(001) B1 Cr4 surface (Cmcm) / ML-r²SCAN / DFT-r2SCAN OH adsorption energy: -1.80 eV
Sc20Mo3W3O48 (P4/mmm), (111) surface / ML-BEEF-vdW, on RPBE's structures / ΔE_CO* (BEEF-vdW): -0.54 eV
HfZr4N5 (I4/m), (001) surface / ML-RPBE / oxygen adsorption energy calculated with the RPBE functional: -0.96 eV
(105) Cu3 Ga2 surface (I4/mmm) / ML-r²SCAN / DFT-r2SCAN CO adsorption energy: -0.65 eV